* amorphous (Ga₂O₃)₀.₃₀₇(SnO₂)₀.₄₀₅(ZnO)₀.₂₈₈: ML-r²SCAN+rVV10 (remark: a learned potential made the glass) density ρ 5.9 g/cc
* amorphous (Al₂O₃)₀.₅₇₅(ZrO₂)₀.₃₇₈(HfO₂)₀.₀₄₇: ML-r²SCAN with HSE06's shift (remark: a learned potential made the glass; this method failed a lab check) estimated Tauc bandgap E_g 5.6 eV
* YRh₅/CdSe(10-10): ML-r2SCAN interfacial energy γ -0.3 J/m2
* orthorhombic CaV₂O₆ in Pbcn, interstitial O (Oᵢ): ML-r²SCAN with HSE06 band edges (remark: further charges may be stable) ε(0/+) − E_v 1.6 eV
* Zr2InN in R-3m: ML-r2SCAN estimated band gap E_g 0.0 eV
* amorphous In48Sn24Si23Ga5 oxide: ML-r²SCAN with HSE06's shift (remark: a learned potential made the glass; this method failed a lab check) estimated Tauc bandgap E_g 2.8 eV
* beta-TeO₃, F-for-O substitution (F_O): ML-r²SCAN with HSE06 band edges (remark: further charges may be stable) ε(0/+) − E_v 2.9 eV
* monoclinic Zn₃V₂O₈ in P2₁/c: ML-r2SCAN hole eff. mass 3.1 m₀
* Ta(110) on SrO(110): ML-r²SCAN+rVV10 with HSE06 band edges n-type Schottky barrier height 0.5 eV
* trigonal LaInWO₆ (2-1-12) in P-31c, from the bulk band edges: ML-HSE06 ionisation energy 7.9 eV
* orthorhombic CsK₄Cl₅ in Immm: ML-r²SCAN+rVV10 E_f -2.3 eV atom⁻¹
* orthorhombic CaAg₂HfH₈ in Pmmm: ML-r2SCAN hole eff. mass 0.6 m₀
* rhombohedral B(10-11) covered by B2 TbMg(111): ML-r²SCAN+rVV10 (remark: this method failed a lab check) separation work 3.8 J/m2
* rhombohedral RbPrSe₂ in R-3m: ML-HSE06 (remark: 4f levels left out) estimated band gap E_g 2.7 eV
* crystalline WZnN₂ on a-HfO₂, with 2 interfacial O atoms per nm²: ML-r2SCAN (remark: a learned potential made the glass; this method failed a lab check) EWF 4.5 eV
* rhombohedral Bi in R-3m, dilute Ir impurity: ML-r²SCAN+rVV10 solution energy E_sol (elemental solute reference) 1.9 eV
* monoclinic Au₂InSn in Pm: ML-HSE06 estimated band gap E_g 0.0 eV
* triclinic RaCu₂GeTeS₃ in P1: ML-r2SCAN hole eff. mass 0.9 m₀
* AuCu3 on Si(111), with segregated Pt: ML-r²SCAN with HSE06 band edges (remark: this method failed a lab check) n-type Schottky barrier height 0.7 eV
* orthorhombic Cu₂BeSnS₄ in Pmn2₁, neutral vacancy on the Cu sublattice (V_Cu), copper chemical potential at its upper limit: ML-r2SCAN E_form 0.5 eV
* CaNi on a-Al₂O₃, with 7 interfacial O atoms per nm²: ML-r2SCAN (remark: a learned potential made the glass; this method failed a lab check) EWF 3.4 eV
* Ca2ZrV4BiIr4 in P-1: ML-r2SCAN estimated band gap E_g 0.0 eV
* monoclinic InSbO₄ in P2₁/c, N-for-O substitution (N_O): ML-r²SCAN with HSE06 band edges (remark: further charges may be stable) ε(-/0) − E_v 2.3 eV
* body-centered tetragonal In(110)/tetragonal AgGaSe₂(101) Schottky contact: ML-r²SCAN+rVV10 with HSE06 band edges (remark: this method failed a lab check) n-type Schottky barrier height 0.4 eV
* trigonal AgRhS₂ in P-3m1: ML-r²SCANh estimated band gap E_g 1.3 eV
* amorphous Si68B21Bi11 oxide: ML-r²SCAN with HSE06's shift (remark: a learned potential made the glass; this method failed a lab check) estimated Tauc bandgap E_g 5.4 eV
* amorphous Al60La40 oxynitride with 33% N: ML-r2SCAN (remark: a learned potential made the glass) estimated electronic band gap taking tail states into account 2.8 eV
* hexagonal CsTm₁₁Nb₆S₂₃ in P-6: ML-r2SCAN E_f -2.0 eV atom⁻¹
* InGaAs (In fraction 0.4375)/Al₀.₈₇₅Ga₀.₁₂₅As₀.₆₂₅Sb₀.₃₇₅ heterostructure on InP(001): ML-HSE06 + spin-orbit coupling (remark: this method failed a lab check) valence band step from the second layer to the first layer 0.1 eV
* orthorhombic Sn₂MgHgTe₄ in Pmn2₁: ML-r2SCAN ε_∞ 12
* Ca in Ni at 750 K: ML-r2SCAN segregation free energy at grain boundaries (ΔF_seg) -1.6 eV
* monoclinic Ag₂MgSnTe₄ in Pc: ML-G0W0 with spin-orbit coupling estimated band gap E_g 1.2 eV